* Ir25Ru4 (I-43m, no. 217): ML-DFT (r2SCAN) second-order elastic constant C11 619 GPa
* TiAg4Al5 (Pbcm, no. 57): ML-DFT (r2SCAN) second-order elastic constant C11 163 GPa
* Heusler CeAu2In: ML-DFT (r2SCAN) second-order elastic constant C11 114 GPa
* Mg5Mn10Al2Fe3Si16 (F-43m, no. 216): ML-DFT (r2SCAN) second-order elastic constant C11 228 GPa
* TlAl2S3 (P-3m1, no. 164): ML-DFT (r2SCAN) second-order elastic constant C11 80 GPa
* AsCdGaS3 (Cm): ML-DFT (r2SCAN) second-order elastic constant C11 70 GPa
* Ba4OBr6 (P63mc, no. 186): ML-r2SCAN+rVV10 and r2SCAN second-order elastic constant C11 47 GPa
* Pb2SnAs2 (R-3m, no. 166): ML-DFT (r2SCAN) second-order elastic constant C11 89 GPa
* Ti4HfIr3 (I4/mmm, no. 139): ML-DFT (r2SCAN) second-order elastic constant C11 295 GPa
* Y2Co3Si5 (C2/c, no. 15): ML-DFT (r2SCAN) second-order elastic constant C11 277 GPa
* Sr2Y4Ga3Sn (P-4m2, no. 115): ML-DFT (r2SCAN) second-order elastic constant C11 74 GPa
* Th5Fe2BiB (Cmcm, no. 63): ML-DFT (r2SCAN) second-order elastic constant C11 117 GPa